formula, symmetry, case, functional, result
interface between ScGa2 and AlAs(110), -, -, ML-r²SCAN, specific interfacial energy 0.5 J/m^2
triclinic InMoO3, P-1, "(10-1) face, from the bulk band edges", ML-HSE, ionization potential 4.9 eV